Surrogate-model predictions

Within surrogate r²SCAN+rVV10, Immm LiC(101) on P-3m1 Sm2O2Se(01-11) is found to have a W_sep of 0.81 J/m2.
Within surrogate r²SCAN+rVV10, Pt2Si3(0001)/Bi(0001) is found to have a W_sep of 0.94 J/m2.